Crystal & Theory & n-SBH [eV] \\
\hline
Cu(001)/SiO$_2$(100) (rutile structure) stack & ML-r2SCAN+rVV10 with HSE06 band edges & 2.3 \\
Al3Sc(111) on Mg-ended KMgF3(001) (cubic perovskite structure) & ML-r2SCAN+rVV10 with HSE06 band edges & 3.8 \\
K(110)/TiO2-terminated BaTiO$_3$(001) (cubic perovskite structure) stack & ML-r2SCAN+rVV10 with HSE06 band edges & -0.3 \\
Ag(111)/ZnWO$_4$(010) (wolframite structure) stack & ML-r2SCAN+rVV10 with HSE06 band edges & 0.7 \\
Au(001)/GeO$_2$(100) (rutile structure) stack & ML-r2SCAN+rVV10 with HSE06 band edges & -0.2 \\
Cu(001)/Y$_2$SiO$_5$($\bar{1}$11) (X2 oxyorthosilicate structure) stack & ML-r2SCAN+rVV10 with HSE06 band edges & 2.9 \\
La(111)/GeO$_2$(101) (rutile structure) stack & ML-r2SCAN+rVV10 with HSE06 band edges & 0.3 \\
Ru(0001)/KBr(001) (rock salt structure) stack & ML-r2SCAN+rVV10 with HSE06 band edges & 2.2 \\